monoclinic MgSi2Se5 (space group C2/c)
functional: ML-r²SCAN+rVV10
hole effective mass m_h*: 1.59 m0

ZnTe6O13 (space group P-1)
functional: ML-DFT (r2SCAN)
hole effective mass m_h*: 3.4 m0

Ba3CeFe3HO10 (space group P-1)
functional: ML-r²SCAN+U
hole effective mass m_h*: 7.7 m0

monoclinic Cd(NH3)2Br2 (space group C2/c)
functional: ML-r²SCAN+rVV10
hole effective mass m_h*: 2.05 m0

monoclinic Mn3Ti3Mo2O16 (space group Cm)
functional: ML-r²SCAN+U
hole effective mass m_h*: 4.5 m0

rhombohedral AgVF6 (space group R-3)
functional: ML-DFT (r2SCAN)
hole effective mass m_h*: 4.6 m0

FrAc2SbTe2 (space group P63/mmc)
functional: ML-DFT (r2SCAN)
hole effective mass m_h*: 0.87 m0

orthorhombic BiGaO3 (space group Pna2_1)
functional: ML-DFT (r2SCAN)
hole effective mass m_h*: 2.82 m0

monoclinic BaGe2NbN5 (space group P2_1/c)
functional: ML-r²SCAN+rVV10
hole effective mass m_h*: 2.74 m0

triclinic BaNi(CO3)2 (space group P-1)
functional: ML-r²SCAN+U
hole effective mass m_h*: 3.8 m0

orthorhombic In(NH3)F3 (space group Aem2)
functional: ML-r²SCAN+rVV10
hole effective mass m_h*: 5.1 m0

triclinic C16F24Cl6O8 (space group P-1)
functional: ML-r²SCAN+rVV10
hole effective mass m_h*: 11.8 m0

rhombohedral Cr2HfMnO6 (space group R-3)
functional: ML-DFT (r2SCAN)
hole effective mass m_h*: 7.0 m0

tetragonal AgCd2InS4 (space group I-42m)
functional: ML-HSE06 with spin-orbit coupling where it matters, averaged at 300 K, over all directions
HSE06 mean hole effective mass m_h*: 0.95 m0

monoclinic Sr3Al2P4 (space group C2/c)
functional: ML-DFT (r2SCAN)
hole effective mass m_h*: 0.55 m0

orthorhombic Mn2HfV2O6 (space group Pnma)
functional: ML-r²SCAN+U
hole effective mass m_h*: 8.7 m0

rhombohedral Ag3SbTe3 (space group R3c)
functional: ML-r²SCAN+rVV10
hole effective mass m_h*: 0.36 m0

rhombohedral Na2AgCl3 (space group R-3)
functional: ML-r²SCAN+rVV10
hole effective mass m_h*: 4.8 m0

CaGa2Cu3Ag21I32 (space group I-4m2)
functional: ML-r²SCAN+rVV10
hole effective mass m_h*: 1.89 m0

trigonal KPbLaCl6 (space group P-31c)
functional: ML-r²SCAN+rVV10
hole effective mass m_h*: 11.1 m0

CsK2F3 (space group P-3m1)
functional: ML-DFT (r2SCAN)
hole effective mass m_h*: 6.7 m0

monoclinic C7H5NO3S (space group P2_1/c)
functional: ML-r²SCAN+rVV10
hole effective mass m_h*: 6.5 m0

rhombohedral Ca3Al2O6 (space group R-3c)
functional: ML-DFT (r2SCAN)
hole effective mass m_h*: 2.03 m0

TlCrCl3F3 (space group R-3)
functional: ML-r²SCAN+U
hole effective mass m_h*: 5.5 m0